These calculated values have been blurred a little, so none is exact

Within approximate HSE06, Al vacancy in alpha-Al2O3 [R-3c] (remark: v_Al can rearrange into a lower defect) is found to have a charge-state transition level (2−/3−) under the CBM of 6.04 eV.

The Y-Y pair (YHf–YHf) in HZO [Pc] (compositionally ordered alloy) was studied in approximate HSE06 (remark: the host may rearrange around Y_Hf–Y_Hf(+2); the host may rearrange around Y_Hf–Y_Hf(+1)), where its charge-state transition level (2+/+) under the CBM equals 4.86 eV.

The N-vacancy pair (NO–VGa) in monoclinic gallium oxide was studied in approximate HSE06 (remark: N_O–v_Ga(+1) can rearrange into a lower defect; N_O–v_Ga can rearrange into a lower defect), where its charge-state transition level (3+/+) under the CBM equals 2.11 eV.

The C-Si pair (CB–SiB) in h-boron nitride [P63/mmc] was studied in approximate HSE06, where its charge-state transition level (2+/+) under the CBM equals 3.07 eV.